{"compound": "orthorhombic Al5In2GaBi4Sb4", "space_group": "Cmcm", "method": "ML-r2SCAN+rVV10", "αV/3 at 300 K [×10⁻⁶ K⁻¹]": 6.6}
{"compound": "amorphous Si0.68Sc0.18Ti0.14O1.743N0.111", "method": "ML-r2SCAN meta-GGA", "remark": "a learned potential made the glass", "estimated electronic gap counting tail states [eV]": 2.87}